Predictions of a model fitted to DFT for possibly hypothetical materials

We ran ML-r2SCAN with HSE06's shift on amorphous Al32.2Si3.8Ta2.3O61.7 (remark: a learned potential made the glass; this method failed a lab check) and found that its predicted E_g (Tauc) is 5.5 eV.
When Si–Ba–B–O–N glass (26.9 at.% Si, 7.7 at.% Ba, 3.8 at.% B, 50.5 at.% O and 11.1 at.% N) is calculated with ML-r2SCAN with HSE06's shift (remark: a learned potential made the glass; this method failed a lab check), the predicted E_g (Tauc) is 5.5 eV.